Surrogate-model predictions

Compound  Method  Remark  Interfacial work of separation [J m⁻²]
Ti2AlC(0001) [P63/mmc]/Mg4Ta2O9(0001) [P-3c1]  surrogate r²SCAN+rVV10  this method failed a lab check: work of separation  2.37
Zn(0001)/ZnGa2O4(001) (spinel type)  surrogate r²SCAN+rVV10  this method failed a lab check: a work of adhesion's change between two substrates  1.07
YIr2(110) [Fd-3m]/Ag2BaSnSe4(001) [I222]  surrogate r²SCAN+rVV10  this method failed a lab check: work of separation  2.12
Ce(001)/WO3(−101) (monoclinic tungsten trioxide type)  surrogate r²SCAN+rVV10  this method failed a lab check: a work of adhesion's change between two substrates  2.13
TbZn(100) [Pm-3m]/TiGe2(111) [Fddd]  surrogate r²SCAN+rVV10  -  2.83
Al(111) [Fm-3m]/ZnSnF6(11-20) [R-3]  surrogate r²SCAN+rVV10  this method failed a lab check: work of separation  1.04
TiH2(101) [I4/mmm]/BeO(0001)B [P63mc]  surrogate r²SCAN+rVV10  this method failed a lab check: work of separation  0.85
P63/mmc PtSn(10-11) on Fm-3m PbTe(111)  surrogate r²SCAN+rVV10  this method failed a lab check: work of separation  1.1
Mn2Au(110) [I4/mmm]/RuB2(110) [Pmmn]  surrogate r²SCAN+rVV10  -  3.18
Fm-3m TaN(100) on Pa-3 MgTe2(100)  surrogate r²SCAN+rVV10  this method failed a lab check: work of separation  0.96
WC(10-10) [P-6m2]/PdAs2(110) [Pa-3]  surrogate r²SCAN+rVV10  -  2.34
Cu2CdGeTe4(001) [I-42m]/KF(100) [Fm-3m]  surrogate r²SCAN+rVV10  -  0.28